Machine-learning estimates for possibly hypothetical materials (not simulated directly)

At the ML-r²SCAN+rVV10 level, SiGeTeS2 [#9] shows a hole mass of 1.08 m_e.
According to ML-r2SCAN meta-GGA, Ti4N3 [P42/nmc] has a formation energy of -1.74 eV/atom.
According to ML-r²SCAN+rVV10, a-Si0.69Ga0.31O0.866N0.653 (remark: a learned potential made the glass) has a Young's modulus of 136 GPa.
At the ML-r2SCAN meta-GGA level, Cd7In3O2 [#65] shows a predicted band gap of 0.00 eV.
At the ML model of a dielectric-dependent hybrid with spin–orbit coupling level, the interface of Pb0.5Sr0.5TiO3 with NaSbO3 on BaSn0.25Ti0.75O3(001) (remark: this method failed a lab check) shows a hole barrier from the first layer into the second of 1.55 eV.
According to ML-r²SCAN+rVV10, a neutral missing sulfur atom (VS) in Na2Pb2S3 [#15] (S-rich) has a formation energy of 2.74 eV.
At the ML-r2SCAN meta-GGA level, NaAmMo2O8 [#82] (at 300 K) shows an isotopically pure lattice thermal conductivity of 2.23 W/(m K).
At the ML-r²SCAN+rVV10 with HSE06 band edges level, tin incorporated on the indium sublattice (SnIn) in ordered In0.75Ga0.25As [#215] (remark: further charges may be stable) shows a transition level above valence band (+1/0) of 0.57 eV.
At the ML model of the study of adsorption in HSE06+D4 (starting from r²SCAN's structures) level, the (111) surface of W2Ga2Sn [P4/mbm] shows an adsorption energy of H by HSE06+D4 of -0.93 eV.
At the ML-r2SCAN meta-GGA level, Ge(111) contacted by YGa6 shows an interface energy of 0.13 J/m².
At the ML-r²SCAN with HSE06 band edges level, bromine incorporated on the selenium sublattice (BrSe) in Ca3SeS2 [#164] (remark: further charges may be stable) shows a transition level above valence band (+1/0) of 3.07 eV.
At the ML-r²SCAN+rVV10 level, a-(ZrO2)0.795(Nb2O5)0.205 (remark: a learned potential made the glass) shows a formation energy of -3.36 eV/atom.
At the ML-r2SCAN meta-GGA level, a neutral N vacancy in Sr3W2N6 [I4/mmm] (N-rich) shows a formation energy of 1.24 eV.
At the ML-r²SCAN+rVV10 level, Cs2Ge9PdBr3F25 [#38] shows a formation energy of -2.29 eV/atom.
At the ML-r2SCAN meta-GGA level, the (103) Pd7ZnAs2 surface [#139] shows a surface energy of 1.21 J/m2.
According to an ML model of a dielectric-dependent hybrid with spin–orbit coupling, the interface of PbTi0.75Zr0.25O3 with Ba0.5Ca0.5Hf0.75Ti0.25O3 on LaAl0.75Y0.25O3(001) (remark: this method failed a lab check) has an electron barrier from the first layer into the second of 0.94 eV.